Within ML-r2SCAN+rVV10 with HSE06 band edges, cubic NaF(100) on cubic PbSe(100) is found to have a valence band offset E_v(NaF) − E_v(PbSe) of -4.5 eV.
Bi3Se4Cl (space group R3m, no. 160) was studied in an ML model of an optimally tuned hybrid with spin-orbit coupling, where its predicted E_g equals 0.8 eV.
Within ML-HSE06+SOC, the Ga0.625In0.375As/AlAs heterojunction, strained to InP (001) (remark: this method failed a lab check) is found to have a valence band offset E_v(In0.375Ga0.625As) − E_v(AlAs) of 0.4 eV.
non-crystalline Te0.37Ta0.28Zr0.29Sr0.06O2.08 was studied in ML-r2SCAN+rVV10 (remark: a learned potential made the glass), where its material density equals 6.0 g/cm^3.
Within ML-r2SCAN with HSE06 band edges, a P vacancy (V_P) in Na2CaP4O12 (space group P4/nbm, no. 125) (remark: further charges may be stable) is found to have a trap level E_t − E_v (0/1−) of 2.7 eV.
Within ML-r2SCAN+rVV10 with HSE06 band edges, Ga vacancy in GaBSb2 (space group R3m) (in the growth that favours it most) (remark: further charges may be stable) is found to have a defect formation energy at mid-gap of 1.8 eV.
Be substituting for B (Be_B) in CsNa2BO3 (space group R-3, no. 148) (at the allowed chemical potentials that minimize its formation energy) was studied in ML-r2SCAN with HSE06 band edges (remark: further charges may be stable), where its defect formation energy at mid-gap equals 0.1 eV.
amorphous Ag35Se65 was studied in ML-r2SCAN+rVV10 (remark: a learned potential made the glass), where its material density equals 6.3 g/cm^3.
Within ML-r²SCAN, a neutral O vacancy (V_O) in LuInO3 (lutetium indium oxide) (space group P63cm, no. 185) (O-rich conditions) is found to have a formation energy E_f of 4.1 eV.
bilayer CoSb2O3I2 was studied in ML-r2SCAN+rVV10 (remark: this method failed a lab check), where its separation work equals 0.25 J/m².
The (01-12) surface of TlCrS2 (thallium chromium sulfide) (space group R-3m, no. 166) was studied in ML-r²SCAN, where its VBM depth below vacuum equals 4.9 eV.
Within ML-HSE06+SOC, the Ge0.65625Si0.34375/Ge0.375Si0.625 heterojunction, strained to GaAs (001) (remark: this method failed a lab check) is found to have a valence band offset E_v(Si0.34375Ge0.65625) − E_v(Si0.625Ge0.375) of 0.2 eV.